Rough figures, taken from calculations and perturbed at random

With approximate HSE06, we obtain for migration of the Ge interstitial in indium oxide (space group Ia-3, #206) (bixbyite, net charge +4) (remark: r2SCAN's barrier changed by -0.67 eV from the smaller supercell to the larger, so it may not be converged in the cell's size) a migration barrier (in all three dimensions) of 1.61 eV. Calculations on the Li$_{\mathrm{Al}}$–Li$_{\mathrm{Al}}$ pair in 2H-aluminum nitride with approximate HSE06 (remark: Li_Al–Li_Al(-4) may not be converged; Li_Al–Li_Al can rearrange into a lower defect) yield a transition level above valence band (-3/-4) of 3.64 eV. With approximate HSE06, we obtain for the Hf$_{\mathrm{Ga}}$–V$_{\mathrm{Ga}}$ pair in beta-gallium oxide (remark: Hf_Ga–v_Ga can rearrange into a lower defect; v_Ga can rearrange into a lower defect) a binding energy (positive if they attract) (Hf_Ga(+1) + v_Ga(-3) → Hf_Ga–v_Ga(-2)) of 1.38 eV. Calculations on the Al$_{\mathrm{Ti}}$–Nb$_{\mathrm{Ti}}$ pair in tetragonal strontium titanate (space group I4/mcm, #140) with approximate HSE06 (remark: sensitive to the host's soft mode; the perfect host can distort, which the reference lacks) yield a binding energy (positive if they attract) (between neutral defects) of 2.87 eV.